According to ML-HSE06 with spin–orbit coupling, InAs0.5625Sb0.4375/Al0.9375Ga0.0625As0.6875Sb0.3125 on InAs(001) (remark: this method failed a lab check) has an electron barrier from the first layer into the second of 0.72 eV.